Cu(001) on Si3N4(10−10) (α-silicon nitride structure) by ML-r2SCAN+rVV10 with HSE06 band edges → n-type SBH 4.03 eV
Bi(0001)/andalusite-type Al2SiO5(001) stack by ML-r2SCAN+rVV10 with HSE06 band edges → n-type SBH 3.47 eV
Bi(0001)/paratellurite-type TeO2(101) stack by ML-r2SCAN+rVV10 with HSE06 band edges → n-type SBH 1.50 eV
Ta(110)/andalusite-type Al2SiO5(001) stack by ML-r2SCAN+rVV10 with HSE06 band edges → n-type SBH 3.04 eV
Sn(100)/rutile-type MgF2(110) stack by ML-r2SCAN+rVV10 with HSE06 band edges → n-type SBH 2.65 eV
Nb(110)/scheelite-type SrMoO4(001) stack by ML-r2SCAN+rVV10 with HSE06 band edges → n-type SBH 0.68 eV
RuAl(110)/thortveitite-type Sc2Si2O7(111) stack by ML-r2SCAN+rVV10 with HSE06 band edges → n-type SBH 2.20 eV
Li(110) on ThO2(111) (fluorite structure) by ML-r2SCAN+rVV10 with HSE06 band edges → n-type SBH 1.21 eV
Cd(0001)/β-YF3-type YF3(010) stack by ML-r2SCAN+rVV10 with HSE06 band edges → n-type SBH 3.36 eV
V(110)/C(111) (diamond type) stack by ML-r2SCAN+rVV10 with HSE06 band edges → n-type SBH 3.98 eV
Ce(001)/Hf-terminated orthorhombic perovskite-type SrHfO3(101) stack by ML-r2SCAN+rVV10 with HSE06 band edges → n-type SBH 1.26 eV
CuPd(110)/rock salt-type LiCl(110) stack by ML-r2SCAN+rVV10 with HSE06 band edges → n-type SBH 4.09 eV